Surrogate-model predictions

With surrogate r2SCAN+rVV10, we obtain for β-W (110)/cubic PtAl (100) a work of separation of 4.02 J/m².
With surrogate r2SCAN+rVV10, we obtain for hexagonal Tm (0001)/monoclinic Co2Al9 (011) a work of separation of 3.2 J/m².